Surrogate-model predictions

monoclinic Ga2O3, substitutional Mo on the Ga site directly beside a single Na atom replacing Ga
functional: estimated HSE06
remark: shallow levels aren't counted
transition level above valence band (-1/-2): 4.03 eV

h-BN, lanthanum atom occupying a boron site paired with molybdenum substituting for boron
functional: surrogate HSE06
remark: shallow levels aren't counted
transition level for -1/-2 relative to the VBM: 5.47 eV

HfSiO4 (I41/amd), Ni atom at an interstitial site beside substitutional Cd on the Hf sublattice
functional: surrogate HSE06
remark: shallow levels aren't counted
thermodynamic -2/-4 level above the valence band: 7.2 eV

monoclinic ZrO2 (P21/c), C on O's site next to a vacancy of Zr
functional: estimated HSE06
remark: shallow levels aren't counted
ε(+4/+2) referenced to the valence band edge: 2.08 eV

bixbyite Sc2O3, B on Sc's site next to Ca on Sc's site
functional: ML-predicted HSE06
remark: shallow levels aren't counted
transition level for +1/0 relative to the VBM: 0.85 eV

wurtzite AlN, substitutional Be on the Al sublattice paired with a Ni_i interstitial
functional: ML-estimated HSE06
remark: shallow levels aren't counted
transition level for 0/-1 relative to the VBM: 3.43 eV

alpha-quartz SiO2, Zn on the Si sublattice paired with the Re_Si substitutional defect at nearest-neighbour distance
functional: ML-estimated HSE06
remark: shallow levels aren't counted
+2/+1 thermodynamic level (from VBM): 1.03 eV

monoclinic HfO2, B substituting for Hf as a nearest neighbour of the Te_O substitutional defect
functional: ML-estimated HSE06
remark: shallow levels aren't counted
-1/-3 level relative to the VBM: 5.41 eV

A-La2O3, nearest-neighbour configuration of a single Li interstitial and the Mg-on-La substitution
functional: estimated HSE06
remark: shallow levels aren't counted
location of ε(0/-1) above the valence band edge: 5.2 eV

4H-SiC, Be on C's site next to S on C's site
functional: surrogate HSE06
remark: shallow levels aren't counted
location of ε(+1/0) above the valence band edge: 0.75 eV

bixbyite In2O3, interstitial Co beside Mo replacing an In atom
functional: estimated HSE06
remark: shallow levels aren't counted
ε(+3/+2) − E_V: 1.81 eV

rutile SnO2 (P42/mnm), first-neighbour pair formed by F at a site normally held by O and substitutional C on the Sn site
functional: surrogate HSE06
remark: shallow levels aren't counted
+2/+1 level, VBM-referenced: 0.25 eV

zinc-blende GaAs, In_Ga-F_i pair
functional: ML-estimated HSE06
remark: shallow levels aren't counted
+1/-1 level, VBM-referenced: 0.17 eV

rutile GeO2 (P42/mnm), empty Ge lattice site in the first coordination shell of Sr on the Ge sublattice
functional: ML-HSE06
remark: shallow levels aren't counted
energy of the -1/-2 transition above the valence band top: 1.84 eV

InGaZnO4 (P2/m), aluminum substituting for indium paired with substitutional manganese on the zinc sublattice, an ordered alloy
functional: surrogate HSE06
remark: shallow levels aren't counted
+1/0 charge-state transition energy above the VBM: 1.2 eV

zinc-blende GaP, In substituting for Ga and the P_i defect side by side
functional: estimated HSE06
remark: shallow levels aren't counted
transition level above valence band (+1/0): 0.98 eV